However they are worded, all statements below give machine-learned estimates of the named method's results, not calculations or measurements. Some random noise has been added.

For the bulk-to-interface transfer energy (dopant energy at the best interface site minus that in the semiconductor) of an interface between Pd5In3 and Ge(100) containing a single tellurium atom replacing Ge (remark: an idealized interface), surrogate r²SCAN yields about -2.2 eV.
In the surrogate r²SCAN description of a single boron atom replacing Ge at the boundary between Ge(111) and a film of Zr2Si (remark: an idealized interface), the segregation energy (energy change on moving the dopant from inside the semiconductor to its most stable interface site) is about -1.0 eV.
Using surrogate r²SCAN, we find that the interfacial segregation energy (energy at the preferred interface site, taking the semiconductor interior as zero) for an interface between La and SiGe(110) containing an extra copper atom between lattice sites (remark: an idealized interface) is about -1.8 eV.
Checked the surrogate r²SCAN interfacial segregation energy (energy at the preferred interface site, taking the semiconductor interior as zero) for the Re (hcp)/SiGe(110) heterointerface hosting manganese at an interstitial site (remark: an idealized interface) and got -2.4 eV.
The predicted best-site segregation energy for a single scandium interstitial at an interface site in the Cu/Si(110) stack (remark: an idealized interface), using surrogate r²SCAN, is about -1.6 eV.
What does surrogate r²SCAN give for the segregation energy (best interface site versus semiconductor bulk, negative values favour pile-up) of an interstitial vanadium atom sitting between the MoN film and the Si(110) surface (remark: an idealized interface)? -1.98 eV.
System: interstitial nickel at the interface that Si(111) forms with Re (remark: an idealized interface); functional: surrogate r²SCAN; interfacial segregation energy (energy at the preferred interface site, taking the semiconductor interior as zero): -2.0 eV.
Density functional theory with surrogate r²SCAN puts the bulk-to-interface transfer energy (dopant energy at the best interface site minus that in the semiconductor) for the W (bcc)/Si(110) interface with the zinc-on-Si substitution (remark: an idealized interface) at about -1.3 eV.
Surrogate r²SCAN | the Ti2Ga3/Si(100) interface with the manganese interstitial (remark: an idealized interface) | segregation energy (energy change on moving the dopant from inside the semiconductor to its most stable interface site) | -2.3 eV
Going by surrogate r²SCAN, the interface segregation energy for the copper interstitial sitting between the LaOs2 (relaxed from COD 1537874) film and the Si(111) surface (remark: an idealized interface) should be -1.6 eV.
